Wherever a method is named below, the value is a machine-learned estimate of what it would give, not a calculation or measurement. Some random noise has been added.

For monoclinic ZrO2 with an extra Hf atom between lattice sites sitting right next to Si substituting for Zr, estimated HSE06 gives the pair binding strength (energy by which the neutral pair lies below its separate neutral constituents) as 3.2 eV.
With estimated HSE06, the neutral-pair binding energy (positive when the pair is more stable than its separate neutral parts) for bixbyite Sc2O3 with substitutional Ni on the Sc site sitting right next to substitutional N on the O site is 0.5 eV.
We report the estimated r2SCAN+rVV10 impurity-modified work of separation for N-ended Ti3AlN(001) (antiperovskite structure) covered first with C at 9.6 atoms per nm² and then with Ba(110) (remark: this method has passed no lab check, and failed one on pairs that react) as 2.4 J/m2.
Based on estimated r2SCAN+rVV10, the interfacial work of separation for the Be(0001)/B-ended NbB2(0001) (aluminium diboride structure) junction incorporating 6.9 F atoms per square nanometre (remark: this method has passed no lab check, and failed one on pairs that react) is estimated at 2.6 J/m².
